Predictions of a model fitted to DFT for real and hypothetical materials:

| Crystal | Functional | Remark | Work of interfacial separation [J/m²] |
|---|---|---|---|
| Ta2Se(001) on a cubic BN(110) substrate | ML-r2SCAN+rVV10 | this method failed a lab check | 0.36 |
| Cs2Se3(010) on a Cr3C(010) substrate | ML-r2SCAN+rVV10 | this method failed a lab check | 2.37 |
| WS2(0001) on a Na2Te(110) substrate | ML-r2SCAN+rVV10 | this method failed a lab check | 0.22 |
| GeSe(100) on an AlInN2(110) [wurtzite (10-10)] substrate | ML-r2SCAN+rVV10 | this method failed a lab check | 1.26 |
| SrGa2Te4(110) on a BaZnOS(010) substrate, lattice match 2 | ML-r2SCAN+rVV10 | this method failed a lab check | 0.39 |
| PbS(100) on a rhombohedral Ga2O3(10-11) substrate, lattice match 2 | ML-r2SCAN+rVV10 | this method failed a lab check | 0.81 |
| Fm-3m KBr(110) on R-3c LaAlO3(01-12), fit 3 | ML-r2SCAN+rVV10 | this method failed a lab check | 0.78 |
| ZrN(100) on a GeAsSe(001) substrate | ML-r2SCAN+rVV10 | this method failed a lab check | 1.10 |
| TmMg(100) on a GeAsSe(001) substrate | ML-r2SCAN+rVV10 | this method failed a lab check | 3.73 |
| Xe(110) on a GaF3(10-14) substrate | ML-r2SCAN+rVV10 | this method failed a lab check | 0.12 |
| Se(10-10) on an InP(111)A substrate, lattice match 2 | ML-r2SCAN+rVV10 | this method failed a lab check | 0.95 |
| CaMgC2O6(10-11) on a Cu2WS4(001) substrate | ML-r2SCAN+rVV10 | this method failed a lab check | 0.26 |
| NiTe2(0001) on a Lu(0001) substrate | ML-r2SCAN+rVV10 | this method failed a lab check | 2.49 |
| Lu2O3(110) on a ZnSe(110) substrate | ML-r2SCAN+rVV10 | this method failed a lab check | 0.88 |
| InTe(100) on a Cu2ZnSnS4(100) substrate, lattice match 2 | ML-r2SCAN+rVV10 | this method failed a lab check | 0.62 |
| Fd-3m C(110) on R-3m CaGa2As2(10-14) | ML-r2SCAN+rVV10 | this method failed a lab check | 2.00 |
| CoGe2(111) on an Er(10-10) substrate | ML-r2SCAN+rVV10 | this method failed a lab check | 3.47 |
| Fm-3m Li2O(111) on P63mc HgO(11-20) | ML-r2SCAN+rVV10 | this method failed a lab check | 0.84 |
| Nb6C5(021) on a Pt3Te4(0001) substrate | ML-r2SCAN+rVV10 | this method failed a lab check | 1.73 |
| I4/mmm BaO2(001) on P63/mmc BN(0001) | ML-r2SCAN+rVV10 | this method failed a lab check | 0.37 |
| Nb3B4(001) on a MoO3(100) substrate | ML-r2SCAN+rVV10 | this method failed a lab check | 3.21 |
| F-43m GaN(110) on P-3m1 BaMg2As2(0001) | ML-r2SCAN+rVV10 | this method failed a lab check | 1.42 |
| WSe2(0001) on a NaRhO2(10-14) substrate | ML-r2SCAN+rVV10 | this method failed a lab check | 0.57 |
| Ti2O3(11-20) on a cubic ZnS(110) substrate | ML-r2SCAN+rVV10 | this method failed a lab check | 0.86 |
| ZrTe3(001) on a hexagonal MoTe2(0001) substrate, lattice match 2 | ML-r2SCAN+rVV10 | this method failed a lab check | 0.32 |
| Mo(110) on a Sc2Te3(001) substrate | ML-r2SCAN+rVV10 | this method failed a lab check | 1.91 |
| Fm-3m PrH2(110) on Fm-3m CaO(100) | ML-r2SCAN+rVV10 | this method failed a lab check | 0.72 |
| NaF(100) on an InP(110) substrate | ML-r2SCAN+rVV10 | this method failed a lab check | 0.29 |
| Fm-3m Rb2S(111) on P63/mmc PdTe(10-10) | ML-r2SCAN+rVV10 | this method failed a lab check | 0.35 |
| CaSe(100) on a monoclinic Ga2O3(100) substrate, lattice match 2 | ML-r2SCAN+rVV10 | this method failed a lab check | 0.49 |
| Cs2S(001) on a Ga7Te10(01-12) substrate | ML-r2SCAN+rVV10 | this method failed a lab check | 0.62 |
| Mo3Ge(100) on a cubic CdSe(100) substrate | ML-r2SCAN+rVV10 | this method failed a lab check | 2.19 |